Sr<sub>5</sub>Te<sub>2</sub>O<sub>9</sub>(O<sub>2</sub>) (C2/c) was studied in ML-r2SCAN, where its conduction-band effective mass equals 0.5 m_e.

Within ML-r2SCAN+rVV10, CuZn(110)/C-terminated W<sub>2</sub>C(110) (remark: this method failed a lab check) is found to have a work of separation (WoS) of 2.5 J/m².

Within ML-r2SCAN with HSE06's shift, Ge<sub>21</sub>Se<sub>57</sub>Te<sub>22</sub> glass (remark: a learned potential made the glass; this method failed a lab check) is found to have an estimated optical gap E<sub>opt</sub> from Tauc extrapolation of 1.3 eV.

TaMo2C2 (Pbcn) was studied in ML-r2SCAN, where its K<sub>0</sub> equals 308 GPa.

Within ML-r2SCAN with hybrid band edges, the a-B<sub>2</sub>O<sub>3</sub>–GaN interface (remark: a learned potential made the glass; this method failed a lab check) is found to have a conduction band offset (B<sub>2</sub>O<sub>3</sub> relative to GaN) of 4.7 eV.

Within ML-r2SCAN+rVV10 with HSE06 band edges, GeO<sub>2</sub>(101) [P4<sub>2</sub>/mnm] on AgI(110) [F-43m], fit 3 is found to have a valence band discontinuity ΔE<sub>v</sub> (positive if higher in GeO<sub>2</sub>) of -2.5 eV.

Within ML-r2SCAN with HSE06's shift, amorphous La76Hf24 oxide (remark: a learned potential made the glass; this method failed a lab check) is found to have an estimated optical gap E<sub>opt</sub> from Tauc extrapolation of 5.1 eV.

Within ML-HSE06, In<sub>4</sub>Bi<sub>2</sub>Cl<sub>11</sub>F<sub>5</sub> (R-3) is found to have an estimated energy gap of 3.3 eV.

A (001)-oriented surface of CrVO<sub>4</sub> (P4<sub>1</sub>) (from the bulk band edges) was studied in ML-HSE06, where its VBM depth below vacuum equals 7.5 eV.

Within ML-r2SCAN, a (10-10)-oriented surface of Ag<sub>2</sub>In (P6<sub>3</sub>/mmc) is found to have a surface energy σ of 0.7 J/m².

A (001)-oriented surface of Al<sub>8</sub>VCrCo (P-42<sub>1</sub>m) was studied in ML-r2SCAN, where its work function equals 4.0 eV.

Fm-3m NiSi2(110) on Fm-3m K2O(110) was studied in ML-r2SCAN+rVV10 (remark: this method failed a lab check), where its work of interfacial separation equals 1.3 J/m².

Within ML-HSE06, a Si<sub>Al</sub> center in GaAl<sub>2</sub>N<sub>3</sub> (Cc) (remark: further charges may be stable) is found to have a (0/1−) thermodynamic transition level above the valence band edge of 4.6 eV.

SiGe(100) covered by NbAu<sub>2</sub> was studied in ML-r2SCAN with HSE06 band edges (remark: this method failed a lab check), where its n-type SBH equals 0.7 eV.

Within ML-r2SCAN+rVV10, Te in dilute solid solution in Sb (C2/m) is found to have a solution energy relative to the elemental solute of -0.1 eV.

a Pb<sub>3</sub>Pt gate on a-SiO<sub>2</sub> was studied in ML-r2SCAN (remark: a learned potential made the glass), where its work of separation with slabs frozen at the interface geometry equals 0.1 J/m².

Within ML-r2SCAN+rVV10, Pbcn Mo2C(101) on R-3 BiI3(01-12) (remark: this method failed a lab check) is found to have a work of interfacial separation of 1.8 J/m².

Within an ML model of the study of adsorption in HSE06 (starting from r2SCAN's structures), a (001)-oriented surface of Cs<sub>2</sub>CdSnTe<sub>4</sub> (I-4) is found to have a HSE06-calculated oxygen adsorption energy ΔE_O of 1.8 eV.

monolayer antimonene contacted by Zn(10-10) was studied in ML-r2SCAN+rVV10 with HSE06 band edges (remark: this method failed a lab check), where its n-type SBH equals 0.8 eV.

TlLuO<sub>2</sub> (R-3m) was studied in ML-HSE06, where its estimated energy gap equals 1.8 eV.

CuZn(110) on LiF(001) (rock salt structure) was studied in ML-r2SCAN+rVV10 (remark: this method failed a lab check), where its work of separation (WoS) equals 0.3 J/m².

A Li<sub>Sr</sub> center in BeSrGe<sub>2</sub>As<sub>4</sub> (I-4) was studied in ML-DD-RSH-CAM (remark: further charges may be stable), where its (0/1−) thermodynamic transition level above the valence band edge equals 0.0 eV.

Within ML-r2SCAN with HSE06's shift, Ge<sub>38</sub>In<sub>27</sub>Se<sub>35</sub> glass (remark: a learned potential made the glass; this method failed a lab check) is found to have an estimated optical gap E<sub>opt</sub> from Tauc extrapolation of 0.4 eV.

Within ML-r2SCAN+rVV10, a (10-10)-oriented surface of EuCr<sub>3</sub>(CV)<sub>6</sub>·3H<sub>2</sub>O (P6<sub>3</sub>/mcm) is found to have a work function of 4.2 eV.

Within ML-r2SCAN, Si<sub>0.75</sub>Al<sub>0.14</sub>Y<sub>0.11</sub>O<sub>1.507</sub>N<sub>0.245</sub> glass (remark: a learned potential made the glass) is found to have a form. energy of -2.7 eV/atom.

Within ML-r2SCAN, a (001)-oriented surface of Na<sub>2</sub>ZnGe<sub>15</sub>Mo<sub>7</sub> (Cm) is found to have a surface energy σ of 0.7 J/m².

Within ML-r2SCAN, amorphous Fe58Ni12P10La20 (remark: a learned potential made the glass; the modulus is about 15% above a fully relaxed glass's) is found to have an elastic modulus of 75 GPa.

Within ML-r2SCAN+rVV10, NiB12S11O54 (P1) is found to have a conduction-band effective mass of 22 m_e.

Within ML-r2SCAN+rVV10 with HSE06 band edges, monolayer MoS<sub>2</sub> contacted by Cu<sub>3</sub>Au(111) (remark: this method failed a lab check) is found to have an n-type SBH of 0.5 eV.

Within ML-HSE06, a K<sub>i</sub> center in KLi<sub>7</sub>(O<sub>2</sub>)<sub>4</sub> (P-3m1) (remark: further charges may be stable) is found to have a (0/1−) thermodynamic transition level above the valence band edge of 3.4 eV.

amorphous La52Ta48 oxide was studied in ML-r2SCAN+rVV10 (remark: a learned potential made the glass), where its elastic modulus equals 85 GPa.

A Va<sub>Rh</sub><sup>0</sup> center in RhGe (Pm-3m) (Rh-rich limit) was studied in ML-r2SCAN, where its energy of formation equals 0.0 eV.